* trigonal Rb3LaSb2O6 (P-3m1): ML-r2SCAN meta-GGA (remark: without LO-TO splitting) top zone-centre optical mode 754 cm^-1
* Ba2TiS4 (P21/m), P on S's site: ML-DD-RSH-CAM (remark: further charges may be stable) (+/0) level relative to the valence band maximum 1.61 eV